Learned estimates of DFT results

| Formula | Symmetry | System | Functional | Remark | Result |
|---|---|---|---|---|---|
| AuTaO4 | P-1 | - | ML-r2SCAN+U | - | hole effective mass m$_p$* 2.47 mₑ |
| In$_4$Ir$_3$Ru | I4/mmm, No. 139 | - | ML-r2SCAN+rVV10 | - | estimated band gap 0.00 eV |
| orthorhombic Sb$_2$Se$_3$ (101)/orthorhombic Ta$_3$I$_7$ (001) stack | - | - | ML-r2SCAN+rVV10 with HSE06 band edges | - | valence band offset E$_v$(Sb$_2$Se$_3$) − E$_v$(Ta$_3$I$_7$) -0.15 eV |
| Ti2OBr2F | P-1 | - | ML-DFT-r2SCAN | - | bulk modulus B$_0$ 24.0 GPa |
| AgErTe$_2$ | R-3m, No. 166 | - | ML-DFT-r2SCAN | - | mean linear CTE at 300 K 19.3 ppm/K |
| SrTiO$_3$/Na$_{0.5}$K$_{0.5}$TaO$_3$ interface, strained to SrTiO$_3$ (001) | - | - | an ML model of a dielectric-dependent hybrid with spin–orbit coupling | this method failed a lab check | conduction band offset E$_c$(K$_{0.5}$Na$_{0.5}$TaO$_3$) − E$_c$(SrTiO$_3$) 0.09 eV |
| amorphous As55Se45 | - | - | ML-r2SCAN+rVV10 | a learned potential made the glass | Young's modulus 16.6 GPa |
| O$_3$SbY | Pnma, No. 62 | (001) surface | ML-DFT-r2SCAN | - | ionization potential 5.26 eV |
| melt-quenched amorphous Se$_{60}$Si$_{36}$Te$_4$ | - | - | ML-r2SCAN with HSE06's shift | a learned potential made the glass; this method failed a lab check | estimated optical band gap E$_g$ from the Tauc plot 2.45 eV |
| As$_4$Ba$_9$Ra$_6$Sb$_6$ | Pmmn, No. 59 | Ba diffusion via vacancies, ion charge: 2, path: the easiest | ML-r2SCAN on a learned potential's paths | - | migration energy barrier 0.91 eV |
| HgAlSeBr | P1 | - | ML-r2SCAN+rVV10 | - | ΔH$_f$ -0.78 eV/atom |
| β-In0.5Ga1.5O3/β-AlGaO3 on β-Al0.5In0.5GaO3(010) | - | - | an ML model of a dielectric-dependent hybrid with spin–orbit coupling | this method failed a lab check | valence band offset E$_v$(β-In$_{0.5}$Ga$_{1.5}$O$_3$) − E$_v$(β-AlGaO$_3$) 0.00 eV |
| interface between Os (0001) and rock salt-type VN (110) | - | - | ML-r2SCAN+rVV10 | this method failed a lab check | W$_{sep}$ 4.25 J/m2 |
| C$_2$Ca$_4$Ga | Cmcm, No. 63 | - | ML-DFT-r2SCAN | - | resistivity ρ at 300 K 62 uOhm cm |
| Co$_6$LiNi$_4$ | P-3m1, No. 164 | - | ML-DFT-r2SCAN | - | estimated band gap 0.00 eV |
| MgO$_6$V$_2$ | P-1, No. 2 | temperature: 300 K | ML-r2SCAN+U | - | isotope-pure lattice thermal conductivity (LTC) 4.8 W m⁻¹ K⁻¹ |
| Cs$_5$Se$_6$V$_2$ | C2/m, No. 12 | - | ML-DFT-HSE06 | - | high-frequency dielectric constant 4.11 |
| In$_4$La$_2$S$_9$ | P-3c1, No. 165 | - | ML-DFT-r2SCAN | - | hole effective mass m$_p$* 1.48 mₑ |
| Au$_{15}$In$_2$NbSb$_2$ | C2/m, No. 12 | (112) surface | ML-DFT-r2SCAN | - | surface energy γ 0.73 J/m2 |
| Rh2P on diamond(111) | - | - | ML-DFT-r2SCAN | - | specific interfacial energy 3.74 J/m2 |
| Ge$_2$SSe | P-1, No. 2 | N-for-S substitution (N$_{S}$) | ML-DFT-HSE06 | further charges may be stable | E(0/+1) - E$_{VBM}$ 0.14 eV |
| melt-quenched amorphous In$_{0.72}$La$_{0.16}$Ga$_{0.12}$O$_{1.5}$ | - | - | ML-r2SCAN+rVV10 | a learned potential made the glass | density 6.58 g cm⁻³ |
| In$_3$N$_8$NbTi$_4$ | Cmm2, No. 35 | - | ML-DFT-r2SCAN | - | ΔH$_f$ -1.12 eV/atom |
| HoTcSn | P63mc | (11-22) surface | ML-DFT-r2SCAN | - | surface energy γ 1.35 J/m2 |
| Ag$_2$KNaSe$_2$ | P-3m1, No. 164 | - | ML-r2SCAN+rVV10 | - | estimated band gap 0.43 eV |
| CoGa$_2$Ge$_2$Pr$_6$Ru | Pnma, No. 62 | - | ML-DFT-r2SCAN | - | ω$_p$ 1.54 eV |
| Bi$_{0.5}$La$_{0.5}$InO$_3$/SrZrO$_3$ interface, strained to PbZr$_{0.25}$Sn$_{0.75}$O$_3$ (001) | - | - | an ML model of a dielectric-dependent hybrid with spin–orbit coupling | this method failed a lab check | conduction band offset E$_c$(SrZrO$_3$) − E$_c$(La$_{0.5}$Bi$_{0.5}$InO$_3$) 0.80 eV |
| Ca$_2$IN$_2$ | C2/c, No. 15 | - | ML-DFT-r2SCAN | - | static relative permittivity 13.0 |
| Al$_3$MgY$_6$ | P2$_1$/m, No. 11 | (100) surface | ML-DFT-r2SCAN | - | surface energy γ 1.09 J/m2 |
| RhSbY | P6$_3$mc, No. 186 | (11-20) surface | ML-DFT-r2SCAN | - | surface energy γ 1.14 J/m2 |
| Fe$_2$GaGe | P4/mmm, No. 123 | (001) surface | ML-DFT-r2SCAN | - | work function φ 4.52 eV |
| B$_2$Ba$_2$F$_{13}$Mo$_2$O$_2$ | P4/m, No. 83 | - | ML-r2SCAN+U | - | estimated band gap 1.94 eV |